Surrogate-model predictions

surrogate HSE06 run on monoclinic HfO2 (P21/c), complex of Se substituting for O and Ta replacing a Hf atom finished: binding energy with the Fermi level at the conduction band's bottom = 0.71 eV
ML-estimated r2SCAN run on ZrO2 (P42/nmc), migration of interstitial cobalt, tetragonal, charge 0 finished: kinetic barrier to long-range diffusion = 1.46 eV